Surrogate-model predictions

Calculations on interstitial manganese beside indium substituting for hafnium in m-HfO2 with ML-predicted HSE06 yield a binding energy (positive if they attract) (In_Hf(-1) + Mn_i(0) → In_Hf–Mn_i(-1)) of 0.25 eV.